| Compound | Symmetry | Case | Functional | Ionization potential (IP) [eV] |
|---|---|---|---|---|
| In2Sb4Se9 | P-3c1 | (0001) surface | ML-r2SCAN+rVV10 | 4.89 |
| TlBiTeSe | R3m | (11-23) surface | ML-DFT (r2SCAN) | 4.75 |